Compound & Symmetry & Theory & Figure of merit ρ0λ [×10⁻¹⁶ Ω m²] \\
\hline
Ca8Bi3NSe4 & R-3m & ML-r2SCAN+rVV10 & 42.3 \\
Sr2CrZr2 & C2/m & ML-DFT-r2SCAN & 36.8 \\
LaCu2Zn & R-3m & ML-DFT-r2SCAN & 11.7 \\
Mg4NbRh5 & P4/m & ML-DFT-r2SCAN & 16.0 \\
YMg2Al3 & C2/m & ML-DFT-r2SCAN & 19.0 \\
FeCoNi6 & Fm-3m & ML-DFT-r2SCAN & 7.2 \\
Ba2Pd4As3Si & P-4m2 & ML-DFT-r2SCAN & 15.7 \\
Sc3LiAl3Si2 & P-62m & ML-DFT-r2SCAN & 19.4 \\
Zr2Rh2Ga & Immm & ML-DFT-r2SCAN & 12.0 \\
AgCd5Al4 & C2/m & ML-DFT-r2SCAN & 11.1 \\
Ba2PtAu3Pb4 & P-4m2 & ML-DFT-r2SCAN & 18.4 \\
La3Cd6Ge2CSN2 & Cm & ML-r2SCAN+rVV10 & 43.3 \\
LaScFe2 & P4/mmm & ML-DFT-r2SCAN & 10.9 \\
Mg12Fe6Ag6Ru & P-62m & ML-DFT-r2SCAN & 24.5 \\
BiNi9TeS8 & P4/mmm & ML-DFT-r2SCAN & 24.1 \\
LaYAg2P4 & P4mm & ML-r2SCAN+rVV10 & 23.8 \\
Hf2GaAl5 & Pbam & ML-DFT-r2SCAN & 10.3 \\
Mg13Cd3Ga4Co12 & P2 & ML-DFT-r2SCAN & 32.9 \\
NbFe2Pt3 & P4/mmm & ML-DFT-r2SCAN & 11.8 \\
Sr2Pd2Sn & C2/c & ML-DFT-r2SCAN & 23.6 \\
La8Sb3CSe4 & P-31m & ML-r2SCAN+rVV10 & 30.2 \\
La4AuGe3 & Pmm2 & ML-DFT-r2SCAN & 33.4 \\
MgCu4Sn7 & P-1 & ML-DFT-r2SCAN & 14.3 \\
La4SiY2Se & Immm & ML-r2SCAN+rVV10 & 26.7 \\
YScSbTe & R3m & ML-r2SCAN+rVV10 & 29.2 \\
GdIrB4 & Pbam & ML-DFT-r2SCAN & 29.9 \\
V5Al5B6 & Amm2 & ML-DFT-r2SCAN & 20.9 \\
Mn5Rh & Cm & ML-DFT-r2SCAN & 19.6 \\
Nb5Al3B & P63/mcm & ML-DFT-r2SCAN & 23.3 \\
ZnGaAl & C2/m & ML-DFT-r2SCAN & 7.6 \\
CaLa6Mg2 & C2/m & ML-DFT-r2SCAN & 27.6 \\
Nb2RuFe & P4/mmm & ML-DFT-r2SCAN & 10.4 \\